Estimates for ideal, clean interfaces

{"compound": "tetragonal MoO2 (100) on cubic FeCo (110)", "method": "ML-predicted r²SCAN+rVV10", "ideal work of separation (W_sep) [J m⁻²]": 2.24}
{"compound": "orthorhombic Mo2C (101) on orthorhombic SrGd2O4 (100)", "method": "ML-predicted r²SCAN+rVV10", "remark": "this method failed a lab check: work of separation", "ideal work of separation (W_sep) [J m⁻²]": 1.55}
{"compound": "cubic YPd3 (111) on monoclinic CuAl (001)", "method": "ML-predicted r²SCAN+rVV10", "ideal work of separation (W_sep) [J m⁻²]": 3.08}
{"compound": "Fd-3m NdMg2(111) on Fm-3m TiN(100)", "method": "ML-predicted r²SCAN+rVV10", "ideal work of separation (W_sep) [J m⁻²]": 1.64}
{"compound": "I4/mcm V5Si3(110) on Pmmn RuB2(110)", "method": "ML-predicted r²SCAN+rVV10", "ideal work of separation (W_sep) [J m⁻²]": 4.88}
{"compound": "Fm-3m ScS(100) on Pca21 ZrO2(110)", "method": "ML-predicted r²SCAN+rVV10", "remark": "this method failed a lab check: work of separation", "ideal work of separation (W_sep) [J m⁻²]": 1.78}
{"compound": "cubic CsHgF3 (100) on cubic CdTe (110)", "method": "ML-predicted r²SCAN+rVV10", "ideal work of separation (W_sep) [J m⁻²]": 0.87}
{"compound": "Pna21 ZnCl2(110) on P63/mmc MgMoN2(0001)", "method": "ML-predicted r²SCAN+rVV10", "ideal work of separation (W_sep) [J m⁻²]": 1.39}
{"compound": "rhombohedral RbHoSe2 (0001) on zircon-type CaCrO4 (100)", "method": "ML-predicted r²SCAN+rVV10", "ideal work of separation (W_sep) [J m⁻²]": 0.33}
{"compound": "tetragonal CoGa3 (001) on cubic AlP (100)", "method": "ML-predicted r²SCAN+rVV10", "remark": "this method failed a lab check: work of separation", "ideal work of separation (W_sep) [J m⁻²]": 1.86}
{"compound": "L10 MnPt (001) on tetragonal BaSrTi2O6 (110) [perovskite (100)]", "method": "ML-predicted r²SCAN+rVV10", "remark": "this method failed a lab check: work of separation", "ideal work of separation (W_sep) [J m⁻²]": 2.47}
{"compound": "cubic VN (100) on cubic BaMoO3 (110)", "method": "ML-predicted r²SCAN+rVV10", "ideal work of separation (W_sep) [J m⁻²]": 1.23}
{"compound": "orthorhombic MgB7 (010) on orthorhombic SrHfO3 (001)", "method": "ML-predicted r²SCAN+rVV10", "ideal work of separation (W_sep) [J m⁻²]": 2.05}
{"compound": "Fm-3m Al(111) on Pnma SrNbO3(010)", "method": "ML-predicted r²SCAN+rVV10", "ideal work of separation (W_sep) [J m⁻²]": 1.52}
{"compound": "Pnma PdGe(101) on P4/nmm BaHI(001)", "method": "ML-predicted r²SCAN+rVV10", "remark": "this method failed a lab check: work of separation", "ideal work of separation (W_sep) [J m⁻²]": 0.34}
{"compound": "NaCl-type HoAs (100) on cubic Ir3Ge7 (100)", "method": "ML-predicted r²SCAN+rVV10", "ideal work of separation (W_sep) [J m⁻²]": 1.52}